Values estimated by a neural network for materials that may not exist (not calculations)

Cs3Mg2CdBr9 (P-3m1) | ML-r²SCAN+rVV10 | effective mass of electrons: 0.32 mₑ
lithium formate monohydrate (Pna21) | ML-r2SCAN | effective mass of electrons: 4.6 mₑ